Estimated by a model fitted to DFT

{"formula": "TaGe2(0001)/Si2CN4(100) interface", "xc": "ML-predicted r2SCAN+rVV10", "remark": "this method failed a lab check: work of separation", "ideal work of separation (W_sep) [J/m²]": 1.69}
{"formula": "TiGe2(010)/PbSe(111) interface", "xc": "ML-predicted r2SCAN+rVV10", "remark": "this method failed a lab check: work of separation", "ideal work of separation (W_sep) [J/m²]": 0.71}